Surrogate-model predictions

Within estimated HSE06, Sr substituting for Hf as a nearest neighbour of Ba substituting for Hf in monoclinic HfO2 (P21/c) is found to have a binding energy (positive if they attract) (Ba_Hf(0) + Sr_Hf(0) → Ba_Hf–Sr_Hf(0)) of 1.71 eV.
An interstitial F atom paired with substitutional In on the Zr site at nearest-neighbour distance in monoclinic ZrO2 was studied in ML-predicted HSE06, where its binding energy (positive if they attract) (Fermi level at the host's own trapped hole's level) equals 0.88 eV.
A vacant N site next to a N vacancy in wurtzite GaN (P63mc) was studied in ML-estimated HSE06, where its neutral-state association energy equals 1.07 eV.
Mg on C's site next to N on C's site in 3C-SiC (F-43m) was studied in ML-HSE06, where its binding energy associated with Mg_C(+2) + N_C(+1) → Mg_C–N_C(+3) equals -0.33 eV.
The Cu interstitial as a nearest neighbour of interstitial Li in diamond cubic Si was studied in ML-predicted HSE06, where its pair binding energy (Cu_i(+1) + Li_i(+1) → Cu_i–Li_i(+2)) equals -0.23 eV.